Surrogate-model predictions

compound & space group & case & theory & result \\
\hline
GaN & P63mc & W_Ga–V_Ga complex in charge state 0, wurtzite & surrogate HSE06 & long-range migration barrier 2.86 eV \\
ZnSe & - & Be_Zn + V_Zn complex, q = -2, zinc-blende & ML-estimated r2SCAN & migration barrier 1.5 eV \\
Y3Al5O12 & Ia-3d & Sb_int(+1), garnet & ML-r2SCAN & hopping barrier for long-range diffusion 0.85 eV \\
SiC & - & mobile interstitial Hf in the +2 charge state, 4H & ML-r2SCAN & migration energy 2.42 eV \\
TiO2 & I41/amd & P migration by the vacancy mechanism, anatase, on O's site, paired with a vacancy of O, charge +1 & surrogate r2SCAN & rate-limiting migration barrier 2.07 eV \\
ZrO2 & P42/nmc & migration of interstitial Ag, tetragonal, charge +1 & ML-predicted r2SCAN & migration barrier 1.51 eV \\
Y2O3 & Ia-3 & P in interstitial configuration, q = +5, bixbyite & ML-predicted r2SCAN & kinetic barrier to long-range diffusion 2.98 eV \\
GeO2 & - & As interstitial with charge -1, rutile & estimated r2SCAN & migration barrier 1.11 eV \\
silicon & - & Cd_i in charge state +1 & ML-estimated HSE06 & activation energy for migration 0.66 eV \\
rhombohedral LiTaO3 & - & S on the O site paired with a O vacancy carrying total charge 0 & estimated HSE06 & migration barrier 3.56 eV \\
litharge-type SnO & - & Zr in interstitial configuration in the +4 charge state & estimated r2SCAN & energy barrier for diffusion (excluding formation) 1.36 eV \\
AlAs & - & interstitially diffusing Ge, q = +1, zinc-blende & estimated r2SCAN & kinetic barrier to long-range diffusion 1 eV \\
zinc-blende ZnTe & - & vacancy-assisted Y on Zn sites (with V_Zn) carrying total charge -1 & ML-r2SCAN & migration barrier 1.48 eV \\
ZnS & - & Mo atom at an interstitial site in the +1 charge state, zinc-blende & ML-predicted r2SCAN & diffusion barrier 1.01 eV \\
BAs & F-43m & Si migration by the interstitial mechanism, zinc-blende, charge -2 & surrogate r2SCAN & migration barrier 1.53 eV \\
ZnO & P63mc & interstitial Ti atoms carrying total charge +1, wurtzite & ML-estimated r2SCAN & migration enthalpy 1.06 eV \\